Learned estimates of DFT results for materials that may not exist.

Calculations on amorphous Ge₀.₂₆Si₀.₁₇Se₀.₅₇ with ML-r²SCAN+D3 (remark: a learned potential made the glass) yield a formation energy E_f of -0.24 eV per atom.
With ML-r²SCAN+U and HSE06, we obtain for monoclinic Sc₂CoTiO₆ (P2₁/c) a high-frequency dielectric constant of 4.90.
With ML-DFT-r2SCAN, we obtain for triclinic GaMo₃N₅ (P1) a formation energy per atom of -0.48 eV per atom.
Calculations on Y3Ni (Cmcm) with ML-DFT-r2SCAN yield a predicted band-gap energy of 0.00 eV.
With ML-r²SCAN+rVV10, we obtain for a bilayer of TlTe (remark: this method failed a lab check) a W_sep of 0.361 J m-2.
With ML-RPBE, we obtain for the (10-14) facet of rhombohedral TiZrC₂ (R-3m) a DFT-RPBE OH adsorption energy of -0.04 eV.
With ML-DFT-r2SCAN, we obtain for trigonal La₂IrRh₃Ga₄ (P-3m1) a plasma energy of 3.82 eV.
Calculations on MoTe₂ monolayer with an a-Si₀.₈Sc₀.₂O₁.₉ overlayer with ML-r²SCAN with hybrid band edges (remark: a learned potential made the glass; this method failed a lab check) yield a CBO (Si₀.₈Sc₀.₂O₁.₉ relative to MoTe₂) of 2.27 eV.
Calculations on the (111) facet of orthorhombic Fe₃Si₅ (Cmmm) with ML-DFT-r2SCAN yield a WF of 4.76 eV.
With ML-r²SCAN+U, we obtain for monoclinic Cu₃VO₅ (P2/m) a predicted band-gap energy of 0.18 eV.
With ML-r²SCAN with HSE06 band edges, we obtain for S incorporated on the As sublattice (SAs) in tetragonal ZnAs₂ (P4₃2₁2) (remark: further charges may be stable) a transition level ε(+/0) measured from the VBM of 1.17 eV.
With ML-r²SCAN+rVV10, we obtain for the (001) facet of tetragonal AuGaTe₂ (P-4m2) a surface energy per unit area of 0.28 J m-2.
With ML-r²SCAN+U, we obtain for Zn3CoGa8O16 (P-4m2) (at 300 K) an isotope-pure lattice thermal conductivity (LTC) of 24.3 W/(m·K).
With ML-r²SCAN+U and HSE06, we obtain for Cs2UF6 (P-62m) an ε_s of 8.4.
Calculations on amorphous Si97Pd3 oxynitride with 44% N with ML-r²SCAN+rVV10 (remark: a learned potential made the glass) yield a mass density of 2.77 g/cm^3.
Calculations on the trigonal Se(10-10)/cubic FeS₂(100) interface with ML-r²SCAN+rVV10 (remark: this method failed a lab check) yield an ideal work of separation of 0.55 J m-2.